Estimated by a model fitted to DFT

1. theta-Al2O3, K_Al substitutional defect in the first coordination shell of interstitial Cl: ML-HSE06 charge-conserving binding energy for K_Al(-2) + Cl_i(-1) → K_Al–Cl_i(-3) -0.16 eV
2. ferroelectric orthorhombic HfO2, Be_Hf-K_i pair: ML-predicted HSE06 binding energy of the -3 complex 0.78 eV
3. diamond cubic Si (Fd-3m), single Cu interstitial as a nearest neighbour of the Ag_Si substitutional defect: estimated HSE06 binding energy at E_F = mid-gap 0.77 eV
4. SiC, +1 state of the Hf_Si–V_Si complex, 4H: surrogate r2SCAN migration barrier 5.33 eV
5. 2H-AlN, Mn on Al's site next to Sn on Al's site: ML-predicted HSE06 binding energy of the pair in charge state -2 -0.21 eV